Predictions of a model fitted to DFT for materials that may not exist (not calculations).

With ML-r2SCAN+U, we obtain for YAsO3 in No. 14 a vibrational contribution to the free energy at 100 K of 61.9 meV/atom.